Surrogate-model predictions

[ML-HSE06] wurtzite GaN [P63mc], defect pair of a Re dopant on a Ga site and a Cl dopant on a N site: binding energy of the complex for Cl_N^•• + Re_Ga^••• -> (Cl_N–Re_Ga)^••••• (positive means attraction) = -2.61 eV
[ML-HSE06] ordered Hf0.5Zr0.5O2 [Pc], defect pair of a P dopant on a Zr site and a Cu dopant on a Zr site, an ordered alloy (remark: shallow levels aren't counted): E_CBM - E(0/−) = 3.84 eV
[ML-predicted HSE06] β-Ga2O3, defect pair of an O vacancy and a La dopant on a Ga site (remark: shallow levels aren't counted): E_CBM - E(2+/0) = 1.16 eV
[ML-predicted HSE06] monoclinic ZrO2 [P21/c], Lu on Zr's site next to a vacancy of O (remark: shallow levels aren't counted): E_CBM - E(0/−) = 0.76 eV
[surrogate r²SCAN] ZrSiO4 [I41/amd], interstitial Pd (Pd_i) diffusion, zircon-type, +1 charge state: migration barrier = 0.39 eV
[surrogate HSE06] wurtzite ZnO, defect pair of Co in an interstitial position and an Al dopant on a Zn site (remark: shallow levels aren't counted): E(3+/2+) - E_VBM = 0.74 eV
[ML-estimated HSE06] zinc-blende GaP [F-43m], As on Ga's site next to Sn on Ga's site: binding energy of the complex for As_Ga^• + Sn_Ga^• -> (As_Ga–Sn_Ga)^•• (positive means attraction) = -0.26 eV
[ML-HSE06] HfO2 [Pca21], Y on Hf's site next to interstitial Cu (remark: shallow levels aren't counted): E(2−/4−) - E_VBM = 6 eV
[ML-estimated HSE06] A-type La2O3, defect pair of Li in an interstitial position and a Sr dopant on a La site: binding energy of the complex for neutral pair from neutral constituents (positive means attraction) = 4.81 eV
[ML-HSE06] alpha-CaF2, defect pair of Mn in an interstitial position and a F self-interstitial (remark: shallow levels aren't counted): E(4+/3+) - E_VBM = 0.17 eV
[ML-HSE06] C [Fd-3m], vacancy-assisted diffusion of substitutional Sb on C sites, diamond-cubic, neutral: migration barrier = 10.14 eV
[ML-HSE06] bixbyite In2O3 [Ia-3], Zr on In's site next to interstitial Cr: binding energy of the complex for neutral pair from neutral constituents (positive means attraction) = 0.13 eV
[ML-predicted HSE06] 4H-SiC [P63mc], N on C's site next to interstitial Cu (remark: shallow levels aren't counted): E_CBM - E(2+/0) = 1.24 eV
[ML-HSE06] α-quartz SiO2 [P3221], defect pair of a Sr dopant on a Si site and a Li dopant on a Si site (remark: shallow levels aren't counted): E(2−/3−) - E_VBM = 4.83 eV
[surrogate r²SCAN] GaSb [F-43m], vacancy-assisted diffusion of substitutional P on Ga sites, zinc-blende, neutral: migration barrier = 1.87 eV
[ML-predicted HSE06] 2H-WSe2, defect pair of a Ti dopant on a W site and a Fe dopant on a W site: binding energy of the complex for Fe_W^× + Ti_W^× -> (Fe_W–Ti_W)^× (positive means attraction) = 0.13 eV